These calculated values have been blurred a little, so none is exact

crystal	space group	system	method	binding energy when E_F lies at mid-gap [eV]
C	Fd-3m	Be at a site normally held by C immediately neighbouring substitutional N on the C site	approximate HSE06	3.98